Estimated by a model fitted to DFT

CdCl<sub>2</sub> (0001) with a ScGe (111) overlayer was studied in estimated r²SCAN+rVV10 (remark: this method failed a lab check: work of separation), where its work of separation (WoS) equals 0.32 J m-2.
Within estimated r²SCAN+rVV10, Sb<sub>2</sub>Te (0001) with a TaNi<sub>2</sub> (112) overlayer is found to have a work of separation (WoS) of 2.55 J m-2.
Within estimated r²SCAN+rVV10, Ag (111) with a Ti<sub>3</sub>AlC<sub>2</sub> (0001) overlayer is found to have a work of separation (WoS) of 3.3 J m-2.
Mg<sub>2</sub>SiO<sub>4</sub> (100) with a trigonal GeO<sub>2</sub> (10-11) overlayer was studied in estimated r²SCAN+rVV10, where its work of separation (WoS) equals 1.4 J m-2.
NbTe<sub>4</sub> (111) with a TiB (210) overlayer was studied in estimated r²SCAN+rVV10, where its work of separation (WoS) equals 2.08 J m-2.
Within estimated r²SCAN+rVV10, CdTe (110) with an AgSbF<sub>6</sub> (110) overlayer is found to have a work of separation (WoS) of 0.58 J m-2.
Within estimated r²SCAN+rVV10, the Hf (0001)/TiSi-terminated Ti<sub>5</sub>Si<sub>3</sub> (10−11) interface (remark: this method has passed no lab check, and failed one on pairs that react) is found to have an interfacial cleavage energy of 3.55 J m-2.
trigonal Pr<sub>2</sub>O<sub>3</sub> (0001) with a TaSe<sub>3</sub> (001) overlayer was studied in estimated r²SCAN+rVV10 (remark: this method failed a lab check: work of separation), where its work of separation (WoS) equals 0.81 J m-2.